{"compound": "K3Pb2Br7", "space_group": "I4/mmm", "method": "ML-r²SCAN shifted to the HSE06 gap + SOC", "ideal solar cell efficiency for a 0.5 μm thick absorber with direct absorption only [%]": 23.4}